Surrogate-model predictions

estimated HSE06 gives a potassium–titanium defect pair (K_Ga–Ti_Ga) in monoclinic Ga2O3 (remark: shallow levels aren't counted) a transition level above valence band (+1/0) of 1.08 eV.

ML-HSE06 gives Be on Hf's site next to Cd on Hf's site in monoclinic HfO2 [P21/c] a binding energy (positive if they attract) (Be_Hf(0) + Cd_Hf(0) → Be_Hf–Cd_Hf(0)) of 1.45 eV.

surrogate HSE06 predicts that C on Si's site next to Pd on Si's site in 4H-SiC [P63mc] (remark: shallow levels aren't counted) has a transition level above valence band (-1/-2) of 2.52 eV.

surrogate HSE06 predicts that a titanium–zinc defect pair (Ti_Al–Zn_Al) in theta-Al2O3 (remark: shallow levels aren't counted) has a transition level above valence band (+1/0) of 0.42 eV.

estimated r²SCAN predicts that diffusion of the Au_Ge-Va_Ge complex in diamond-cubic Ge (singly positive) has a migration barrier of 0.88 eV.

ML-HSE06 predicts that S on O's site next to interstitial Ni in wurtzite ZnO [P63mc] has a binding energy (positive if they attract) (S_O(0) + Ni_i(0) → S_O–Ni_i(0)) of 0.15 eV.

ML-HSE06 gives a vacancy–copper defect pair (Va_Ga–Cu_i) in wurtzite GaN (remark: shallow levels aren't counted) a transition level below conduction band (-1/-2) of 1.03 eV.